tetragonal SnZrSb in P4/nmm, tetragonal was studied in ML-DFT (LDA), where its N(EF) equals 0.392 per eV per atom.

tetragonal PdMn2Zr3 in P4/mmm, tetragonal was studied in ML-DFT-r2SCAN, where its N(EF) equals 0.73 per eV per atom.

Within ML-DFT-r2SCAN, tetragonal Fe13Eu in I4cm, tetragonal is found to have a N(EF) of 0.82 per eV per atom.

Within ML-DFT-r2SCAN, Sc2Cr4Ga5 in Ibam is found to have a N(EF) of 0.411 per eV per atom.

Within ML-DFT-r2SCAN, orthorhombic Pd3Ir4Y3Ba4O21 in C222, orthorhombic is found to have a N(EF) of 0.253 per eV per atom.

tetragonal Al8Mn in I4/mmm, tetragonal was studied in ML-r2SCAN+rVV10, where its N(EF) equals 0.422 per eV per atom.

orthorhombic SnTaTePO2 in Cmcm, orthorhombic was studied in ML-DFT-r2SCAN, where its N(EF) equals 0.138 per eV per atom.

Within ML-DFT-r2SCAN, orthorhombic Sn2NbLa in Pmmm, orthorhombic is found to have a N(EF) of 0.549 per eV per atom.